Sn0.69Mg0.18Ga0.13O1.755 glass by ML-r2SCAN+rVV10 (remark: a learned potential made the glass) -> Young's modulus 130 GPa
boron in aluminum at 450 K by ML-DFT (r2SCAN) -> free energy of segregation to grain boundaries -0.86 eV